crystal  space group  functional  remark  result
largely disordered Tl3Nb/a-ZrO2 interface  -  ML-r²SCAN  a learned potential made the glass  W_sep (unrelaxed) 0.90 J/m²
β-Ga2O3/β-In0.5Al1.5O3 heterojunction (substrate: β-Lu2O3(001))  -  an ML model of a dielectric-dependent hybrid + SOC  this method failed a lab check  valence band offset ΔE_v (positive if lower in β-Al1.5In0.5O3) 0.37 eV
Zn2GeSiN4  P2_1  ML-r²SCAN  -  static k value 9.6
Al3MnMg2  Cmcm  ML-r²SCAN  -  shear modulus 52 GPa